Machine-learning estimates, not calculations

HfO2 in Pca21, N migration by the interstitial mechanism, polar orthorhombic, charge +3 by ML-estimated r2SCAN → diffusion barrier 0.93 eV
ZnS in F-43m, Nb_int(+2), zinc-blende by estimated HSE06 → rate-limiting migration barrier 1.46 eV
fluorite CaF2, +1 state of the interstitial Ga atom by ML-r2SCAN → energy barrier for diffusion (excluding formation) 1.25 eV
BeO in P63mc, S in interstitial configuration in the 0 charge state, wurtzite by ML-predicted HSE06 → activation energy for migration 1.57 eV
GeO2, +2 state of Mo_int, rutile by ML-r2SCAN → diffusion barrier 1.47 eV
bulk hexagonal BN, Re in interstitial configuration in the +1 charge state by ML-r2SCAN → migration barrier 0.59 eV
ZnTe in F-43m, +1 state of Ta_i, zinc-blende by ML-estimated HSE06 → migration enthalpy 1.37 eV
SiC in F-43m, O migration by the interstitial mechanism, 3C, charge -2 by ML-r2SCAN → migration barrier 2.92 eV
C, Ni on interstitial sites in the +2 charge state, diamond-cubic by ML-predicted HSE06 → migration barrier 1.05 eV